ML estimates for real and hypothetical materials (not calculations):

Crystal & Theory & Predicted second layer's gap [eV] \\
\hline
In0.125Al0.875P0.6875Sb0.3125/In0.1875Al0.8125As0.375Sb0.625 on GaSb(110) & ML-HSE06 + spin-orbit coupling & 1.42 \\
Ga$_{0.4375}$Al$_{0.5625}$P/Al$_{0.3125}$Ga$_{0.6875}$As$_{0.1875}$P$_{0.8125}$ heterojunction on a (110) GaAs substrate & ML-HSE06 + spin-orbit coupling & 1.89 \\
Si0.75Ge0.1875Sn0.0625/Ge on Si0.875Ge0.125(001) & ML-HSE06 + spin-orbit coupling & 0.515 \\
Al0.5Ga0.5As0.8125P0.1875/InP on InP(001) & ML-HSE06 + spin-orbit coupling & 1.38 \\
AlAs0.375Sb0.625/In0.875Ga0.125As0.875P0.125 on In0.25Al0.75As(001) & ML-HSE06 + spin-orbit coupling & 0.528 \\
In0.125Al0.875N/Al0.375Ga0.625N on GaN(10−10) & ML-HSE06 + spin-orbit coupling & 3.77 \\
In$_{0.1875}$Al$_{0.25}$Ga$_{0.5625}$As/In$_{0.75}$Al$_{0.25}$As$_{0.5}$P$_{0.5}$ heterojunction on a (001) GaAs substrate & ML-HSE06 + spin-orbit coupling & 1.44 \\
Ge$_{0.75}$Si$_{0.25}$/Cd$_{0.1875}$Mg$_{0.8125}$Se$_{0.9375}$Te$_{0.0625}$ heterojunction on a (001) GaAs substrate & ML-HSE06 + spin-orbit coupling & 2.54 \\
Ga$_{0.8125}$In$_{0.1875}$N/AlN heterojunction on a (0001) Al$_{0.375}$Ga$_{0.625}$N substrate & ML-HSE06 + spin-orbit coupling & 5.37 \\
GaAs/InAs on AlAs0.75P0.25(110) & ML-HSE06 + spin-orbit coupling & 0.329 \\
In$_{0.5625}$Ga$_{0.4375}$As$_{0.3125}$P$_{0.6875}$/AlP$_{0.25}$As$_{0.75}$ heterojunction on a (001) Al$_{0.75}$Ga$_{0.25}$As substrate & ML-HSE06 + spin-orbit coupling & 1.93 \\
MgTe$_{0.625}$S$_{0.375}$/AlP heterojunction on a (001) GaSb substrate & ML-HSE06 + spin-orbit coupling & 0.91 \\
CdSe/In$_{0.0625}$Al$_{0.9375}$As$_{0.5625}$Sb$_{0.4375}$ heterojunction on a (110) AlSb substrate & ML-HSE06 + spin-orbit coupling & 1.15 \\
Al0.25Ga0.75As0.875P0.125/In0.875Ga0.125P on InAs0.4375P0.5625(001) & ML-HSE06 + spin-orbit coupling & 1.17 \\
Ge$_{0.09375}$Si$_{0.90625}$/Ge$_{0.6875}$Si$_{0.3125}$ heterojunction on a (001) Si substrate & ML-HSE06 + spin-orbit coupling & 0.638 \\
GaP/In$_{0.1875}$Al$_{0.375}$Ga$_{0.4375}$As heterojunction on a (110) GaAs substrate & ML-HSE06 + spin-orbit coupling & 1.63 \\
In$_{0.75}$Al$_{0.1875}$Ga$_{0.0625}$As/In$_{0.1875}$Al$_{0.8125}$As$_{0.25}$Sb$_{0.75}$ heterojunction on a (001) InAs substrate & ML-HSE06 + spin-orbit coupling & 1.46 \\
In0.0625Al0.125Ga0.8125As0.3125P0.6875/Si0.0625Ge0.9375 on GaP(001) & ML-HSE06 + spin-orbit coupling & 0.636 \\
In0.125Ga0.875As/In0.375Ga0.625As on GaAs(110) & ML-HSE06 + spin-orbit coupling & 0.83 \\
In$_{0.75}$Al$_{0.0625}$Ga$_{0.1875}$P/Mg$_{0.6875}$Cd$_{0.3125}$S heterojunction on a (001) GaAs substrate & ML-HSE06 + spin-orbit coupling & 3.52 \\
Si0.5625Ge0.4375/Si0.1875Ge0.8125 on GaAs(110) & ML-HSE06 + spin-orbit coupling & 0.83 \\
Ga$_{0.6875}$In$_{0.3125}$As/GaP$_{0.3125}$As$_{0.6875}$ heterojunction on a (001) InP substrate & ML-HSE06 + spin-orbit coupling & 0.80 \\
InP/In$_{0.8125}$Ga$_{0.1875}$As$_{0.6875}$P$_{0.3125}$ heterojunction on a (001) InP substrate & ML-HSE06 + spin-orbit coupling & 0.72 \\
Ga$_{0.8125}$Al$_{0.1875}$N/In$_{0.125}$Al$_{0.8125}$Ga$_{0.0625}$N heterojunction on a (0001) AlN substrate & ML-HSE06 + spin-orbit coupling & 4.23 \\
InP/Mg$_{0.125}$Cd$_{0.875}$S heterojunction on a (001) InP substrate & ML-HSE06 + spin-orbit coupling & 2.28 \\
Mg0.125Cd0.125Zn0.75O/Al0.5Ga0.5N on Al0.75Ga0.25N(0001) & ML-HSE06 + spin-orbit coupling & 3.99 \\
AlP/MgSe$_{0.875}$S$_{0.125}$ heterojunction on a (001) GaAs substrate & ML-HSE06 + spin-orbit coupling & 3.38 \\
Si0.5Ge0.5/Si0.0625Ge0.9375 on Si0.75Ge0.25(001) & ML-HSE06 + spin-orbit coupling & 0.596 \\
Hg0.375Mg0.625S/GaAs on GaAs(001) & ML-HSE06 + spin-orbit coupling & 1.30 \\
In0.1875Al0.125Ga0.6875As0.375P0.625/Si0.6875Ge0.3125 on Al0.125Ga0.875As(001) & ML-HSE06 + spin-orbit coupling & 0.82 \\
Ga$_{0.625}$In$_{0.375}$N/Zn$_{0.625}$Mg$_{0.375}$O heterojunction on a (0001) InN substrate & ML-HSE06 + spin-orbit coupling & 2.13 \\
Al0.5Ga0.5As/GaAs0.9375P0.0625 on AlAs(001) & ML-HSE06 + spin-orbit coupling & 1.32 \\